orthorhombic perovskite BaPbO3(121) deposited on tetragonal Ni3P(110) by ML-r2SCAN+rVV10 (remark: this method failed a lab check) → work of separation 2.10 J/m²